Compound & Theory & Remark & Work of separation [J/m²] \\
\hline
P42/nmc HfO2(101) on I4/mmm Rb2HgO2(001) & ML-r2SCAN+rVV10 & this method failed a lab check & 0.24 \\
C2/m Nb6C5(021) on P63mc ZnO(0001)A & ML-r2SCAN+rVV10 & this method failed a lab check & 3.08 \\
P63/mmc Os(0001) on P43212 ZnP2(001) & ML-r2SCAN+rVV10 & this method failed a lab check & 2.40 \\
orthorhombic Mo$_2$C(010)/orthorhombic Al$_2$TiO$_5$(011) & ML-r2SCAN+rVV10 & this method failed a lab check & 1.81 \\
cubic TaC(100)/body-centered cubic Mo(111) & ML-r2SCAN+rVV10 & this method failed a lab check & 3.78 \\
P42/mnm RuO2(110) on R-3m LiRhO2(10-14) & ML-r2SCAN+rVV10 & this method failed a lab check & 1.78 \\
Fm-3m CsF(100) on C2/c Y2GeO5(10-1) & ML-r2SCAN+rVV10 & this method failed a lab check & 0.64 \\
rutile-type RuO$_2$(110)/C-type Dy$_2$O$_3$(110) & ML-r2SCAN+rVV10 & this method failed a lab check & 1.53 \\